- triclinic MgSc2MoO4N2 (P1, no. 1), (1 1 2)-oriented surface: ML-DFT (r2SCAN) surface energy 1.3 J/m²
- orthorhombic CrCo2 (Cmcm, no. 63): ML-PBEsol+SOC phonon-limited resistivity at 300 K 34 μΩ cm
- hafnium diboride/zinc oxide (0001) metal-semiconductor junction: ML-DFT (r2SCAN) interface energy -2.9 J/m²
- amorphous SiO2/HfO2 with an oxide layer of Rb, at 10.9×10¹⁴ cations/cm²: ML-DFT (r2SCAN) (remark: a learned potential made the glass; this method failed a lab check; the HfO2 is largely crystalline) threshold shift -2.19 V